Formula  Symmetry  Case  Method  Remark  Result
Hf$_{2}$Pd$_{2}$GaSb  I-42d, #122  -  ML-r2SCAN  -  electron polaron effective mass 0.52 m₀
Sn-Si-In-O glass (cation ratio Sn:Si:In = 75:13:12)  -  -  ML-r²SCAN+rVV10  a learned potential made the glass  mean bond length 2.036 Å
NaGaS$_{2}$  P-3m1, #164  (0001) face  ML-r2SCAN  -  estimated electronic band gap of the surface 2.37 eV
CsYb(BH$_{4}$)$_{4}$  C2/c, #15  -  ML-r2SCAN  -  total magnetic moment per atom 0.035 μB/atom
KTmW$_{2}$O$_{8}$  P-3m1, #164  -  ML-HSE06  4f moments left out  total magnetic moment per atom 0.000 μB/atom
Pd$_{7}$SnF$_{2}$P$_{2}$  I4/mmm, #139  -  ML-r2SCAN  -  reflectance at a wavelength of 450 nm 55.1 %
P63/mmc Ti(0001) on P63/mmc MoTe2(0001)  -  -  ML-r²SCAN+rVV10  -  interfacial dipole 0.36 eV
ordered Sr$_{1.8}$Ca$_{1.2}$Hg  Fm-3m, #225  -  ML-r2SCAN  -  absorption cross section per unit volume of a small sphere in water from 400 to 700 nm 54.7 μm²/μm³